These calculated values have been blurred a little, so none is exact.

Within the approximate r²SCAN approximation, the average segregation energy per defect for a Σ11(113) grain boundary in Ir with N in hole 3 takes the value -1.15 eV.
Applied to a Σ5(210) boundary in iridium modeled in a 2-fold cell with P occupying interstice 1 and B occupying interstice 2, approximate r2SCAN (VASP, on a learned potential's structure, coarse mesh) gives the average segregation energy per defect as about -1.82 eV.
Approximate r²SCAN puts the rigid work of separation for largely disordered TiTl on amorphous HfO2 with 4.5 O/nm² between them (remark: a learned potential made the glass) at 3.2 J m⁻².
If you need the energy of segregation to the interface from within GaSb for germanium occupying the gallium site at the boundary between the InAs layer and the underlying GaSb(001) (2D concentration of 1.33×10¹⁴ atoms per cm²), approximate HSE gives about -0.05 eV.
For oxygen occupying the nitrogen site at the boundary between the AlN layer and the underlying GaN(0001) (2D concentration of 2.85×10¹⁴ atoms per cm²), the energy of segregation to the interface from within GaN at the approximate HSE level of theory is 0.12 eV.
With exchange and correlation described by approximate r²SCAN, the average segregation energy per defect for a (11-23) grain boundary in Ru with its roomy atom taken out and O for its tight atom is -1.3 eV.
